Rough figures, taken from calculations and perturbed at random

{"compound": "α-aluminium oxide", "system": "V_O", "method": "approximate HSE06 hybrid DFT", "transition level ε(1+/0) measured from the VBM [eV]": 4.04}
{"compound": "monoclinic hafnium dioxide", "space_group": "P21/c, monoclinic", "system": "C_O–S_O", "method": "approximate HSE06 hybrid DFT", "remark": "C_O–S_O(+6) may not be converged; C_O–S_O(+4) may not be converged; a level of C_O–S_O may be missing", "transition level ε(6+/4+) measured from the VBM [eV]": 2.41}
{"compound": "MgO", "space_group": "Fm-3m", "system": "Sc on Mg's site next to a vacancy of O", "method": "approximate HSE06 hybrid DFT", "remark": "at or just beyond a band edge in HSE06", "transition level ε(0/1−) measured from the VBM [eV]": 6.42}
{"compound": "zinc-blende SiGe", "space_group": "F-43m, cubic", "system": "B_Ge–Sn_Ge, an ordered alloy", "method": "approximate HSE06 hybrid DFT", "remark": "B_Ge–Sn_Ge(-1) can rearrange into a lower defect; Sn_Ge(0) can rearrange into a lower defect", "complex binding energy (positive means attraction) for neutral pair from neutral constituents [eV]": -0.16}
{"compound": "bixbyite indium sesquioxide", "space_group": "Ia-3, cubic", "system": "Ga_In–Ge_In", "method": "approximate HSE06 hybrid DFT", "complex binding energy (positive means attraction) for neutral pair from neutral constituents [eV]": -0.42}
{"compound": "wurtzite aluminium nitride", "system": "B_Al–V_N", "method": "approximate HSE06 hybrid DFT", "remark": "B_Al–v_N can rearrange into a lower defect", "complex binding energy (positive means attraction) for (B_Al–V_N)^{1-} from B_Al^{0} + V_N^{1-} [eV]": 0.87}
{"compound": "hexagonal lanthanum(III) oxide", "system": "V_La–H_i", "method": "approximate HSE06 hybrid DFT", "remark": "the host may rearrange around v_La–H_i(+1); the host may rearrange around v_La(0)", "complex binding energy (positive means attraction) for (V_La–H_i)^{1+} from V_La^{0} + H_i^{1+} [eV]": 1.33}
{"compound": "wurtzite zinc monoxide", "system": "F_O–H_i", "method": "approximate HSE06 hybrid DFT", "remark": "F_O–H_i(+2) is lower with its parts further apart", "complex binding energy (positive means attraction) for (F_O–H_i)^{2+} from F_O^{1+} + H_i^{1+} [eV]": -0.28}
{"compound": "C-type scandium(III) oxide", "system": "N_O–N_O", "method": "approximate HSE06 hybrid DFT", "remark": "the host may rearrange around N_O–N_O(+4)", "transition level ε(4+/3+) measured from the VBM [eV]": 0.9}
{"compound": "zinc-blende gallium monoarsenide", "space_group": "F-43m, cubic", "system": "Ga_As–O_As", "method": "approximate HSE06 hybrid DFT", "remark": "at or just beyond a band edge in HSE06", "transition level ε(2+/1+) measured from the VBM [eV]": -0.34}
{"compound": "fluorite-type cobalt disilicide", "space_group": "Fm-3m, cubic", "system": "diffusion of cobalt-site tin via cobalt vacancies", "method": "approximate r2SCAN meta-GGA", "remark": "In r2SCAN the search met a form with two or more host atoms on other elements' sites, 1.5 eV under the path's top", "Em (3D) [eV]": 3.46}
{"compound": "α-tin(II) oxide", "space_group": "P4/nmm, tetragonal", "system": "F_O–V_Sn", "method": "approximate HSE06 hybrid DFT", "complex binding energy (positive means attraction) for EF at midgap [eV]": 1.12}
{"compound": "alpha-quartz SiO2", "space_group": "P3221", "system": "P on Si's site next to interstitial O", "method": "approximate HSE06 hybrid DFT", "transition level ε(1+/0) measured from the VBM [eV]": 2.54}
{"compound": "β-gallia", "space_group": "C2/m, monoclinic", "system": "Ge_Ga–Zn_Ga", "method": "approximate HSE06 hybrid DFT", "transition level ε(2+/1+) measured down from the CBM [eV]": 4.21}
{"compound": "2H-tungsten(IV) selenide", "space_group": "P63/mmc, hexagonal", "system": "P_Se–V_W", "method": "approximate HSE06 hybrid DFT", "remark": "P_Se–v_W(+1) can rearrange into a lower defect; P_Se–v_W(0) can rearrange into a lower defect; P_Se–v_W can rearrange into a lower defect", "transition level ε(1+/0) measured from the VBM [eV]": 0.07}
{"compound": "bulk 2H-molybdenum(IV) sulfide", "space_group": "P63/mmc, hexagonal", "system": "Ge_i diffusion, net charge 0", "method": "approximate HSE06 hybrid DFT", "remark": "r2SCAN's barrier changed by -0.16 eV from the smaller supercell to the larger, so it may not be converged in the cell's size", "migration energy barrier Em parallel to the (0 0 1) plane [eV]": 0.45}